- Zr2Pd7Ca3 (space group R-3m), (0001) surface plane: ML-RPBE H adsorption energy (RPBE) -0.45 eV